Estimates, from a fitted model

ML-estimated linear expansion coefficient [10⁻⁶/K]:
Ga4InN3 [P63/mmc, #194] = 10
Ba0.9Ca0.1LiF2.8O0.1 = 27
Na0.94Ti0.21Ni0.79O2 [R-3m, #166] = 14
DyMgCo4 = 13
Mo0.9Ta0.1N0.9 = 7.8
Hg2F = 30
La0.98Nb0.02VO4 = 6.0
Zr3Ge2 [P4/mbm] = 10